{"compound": "La2Rh3PdGa4", "space_group": "P-4m2", "method": "ML-r2SCAN", "interband ε2 (5 eV)": 6.16}
{"compound": "FeRuGaGe", "space_group": "C2/m", "method": "ML-r2SCAN", "interband ε2 (5 eV)": 11.0}
{"compound": "PaMoSe₃", "space_group": "P2₁/m", "method": "ML-r2SCAN", "interband ε2 (5 eV)": 10.6}
{"compound": "La₂NiAu₃Ge₄", "space_group": "P4̄m2", "method": "ML-r2SCAN", "interband ε2 (5 eV)": 8.07}
{"compound": "Pd₇Cu₄Ag", "space_group": "C2/m", "method": "ML-r2SCAN", "interband ε2 (5 eV)": 5.46}
{"compound": "Ti₂BN", "space_group": "P4/mmm", "method": "ML-r2SCAN", "interband ε2 (5 eV)": 8.8}
{"compound": "HfMg₃Nb₅V₅", "space_group": "P2/m", "method": "ML-r2SCAN", "interband ε2 (5 eV)": 9.4}
{"compound": "YMgSi4", "space_group": "F-43m", "method": "ML-r2SCAN", "interband ε2 (5 eV)": 8.7}
{"compound": "Li₂Co₂Ni₁₃N₃", "space_group": "Amm2", "method": "ML-r2SCAN", "interband ε2 (5 eV)": 6.24}
{"compound": "Ca₂CuGa₃", "space_group": "Pmm2", "method": "ML-r2SCAN", "interband ε2 (5 eV)": 5.98}
{"compound": "YMgLa₂", "space_group": "I4/mmm", "method": "ML-r2SCAN", "interband ε2 (5 eV)": 3.39}
{"compound": "Nb₂Ni₃Re₃", "space_group": "Pmmm", "method": "ML-r2SCAN", "interband ε2 (5 eV)": 13.5}
{"compound": "CaCu₂", "space_group": "I4₁/amd", "method": "ML-r2SCAN", "interband ε2 (5 eV)": 3.36}
{"compound": "Sr₄InGa₃Sn₁₀Au", "space_group": "P6̄m2", "method": "ML-r2SCAN", "interband ε2 (5 eV)": 4.57}
{"compound": "MnRhB", "space_group": "P-62m", "method": "ML-r2SCAN", "interband ε2 (5 eV)": 9.1}
{"compound": "Ni2PdAl3", "space_group": "P4/mmm", "method": "ML-r2SCAN", "interband ε2 (5 eV)": 7.96}